Estimated by a model fitted to DFT

crystal; functional; remark; work of separation per unit area [J/m2]
ZnO(0001)A [P63mc] with an Y4C5(010) [Pbam] overlayer; ML-estimated r²SCAN+rVV10; this method failed a lab check: work of separation; 3.14